Output of a DFT surrogate for real and hypothetical materials

Calculations on amorphous Mo77Zr23 oxide with ML-r²SCAN+rVV10 (remark: a learned potential made the glass) yield a Young's modulus (Y) of 49.7 GPa.
Calculations on an As atom occupying a Se lattice site (As<sub>Se</sub>) in MgSe<sub>2</sub> [No. 205] with ML-r²SCAN with HSE06 band edges (remark: further charges may be stable) yield an ε(0/-1) − E<sub>v</sub> of 1.04 eV.
With ML-r²SCAN, we obtain for the (100) surface of CuTiF6 [P-1] a surface energy per unit area of 0.31 J m-2.
With ML-r²SCAN, we obtain for YTm<sub>15</sub>Sc<sub>2</sub>N<sub>12</sub> [No. 164] a G-modulus of 68 GPa.
Calculations on glassy Ni-Lu-Ta (40 at.% Lu and 5 at.% Ta, balance Ni) with ML-r²SCAN (remark: a learned potential made the glass) yield a formation energy relative to the pure elements of -0.36 eV atom⁻¹.
Calculations on a hexagonal Ti<sub>2</sub>InN(10-10) contact to monoclinic Al<sub>2</sub>O<sub>3</sub>(100) with ML-r²SCAN+rVV10 with HSE06 band edges (remark: this method failed a lab check) yield an n-SBH of 1.85 eV.
With ML-r²SCAN, we obtain for Rb<sub>2</sub>Er<sub>2</sub>B<sub>2</sub>SeO<sub>10</sub>(010) surface [No. 14] (remark: 4f levels left out) an ionization energy of 4.85 eV.
With ML-PBE0, we obtain for an Al atom occupying a Mg lattice site (Al<sub>Mg</sub>) in rock-salt MgO (remark: further charges may be stable) an ε(+1/0) − E<sub>v</sub> of 7.20 eV.
With ML-r²SCAN+rVV10, we obtain for the Ce(111)/rock salt-structured ZrN(110) interface (remark: this method failed a lab check) a work of separation of 3.38 J m-2.
With ML-r²SCAN, we obtain for the Ga_Ge–Ge_Ga double antisite in Ga<sub>4</sub>GeO<sub>8</sub> [No. 12] (charge: 0) a total energy change on exchanging the positions of two nearby atoms of 0.30 eV.
With ML-r²SCAN, we obtain for MgCu8In3 [P3m1] a predicted band-gap energy of 0.00 eV.
With ML-r²SCAN+rVV10 with HSE06 band edges, we obtain for monolayer SnO contacted by PdBi<sub>2</sub> (remark: this method failed a lab check) an n-SBH of 1.54 eV.